Surrogate-model predictions for materials that may not exist (not simulated directly).

When Li3MoO4 (Pmmn) is calculated with ML-r2SCAN+U, the shear modulus is 52 GPa.